Values estimated by a neural network for possibly hypothetical materials:

ML-r²SCAN run on orthorhombic Al4RbO4I(201) surface in Cmmm finished: γ_surf = 0.71 J/m2
ML-r²SCAN run on hexagonal Y6FeGe2(11-21) surface in P-62m finished: γ_surf = 1.12 J/m2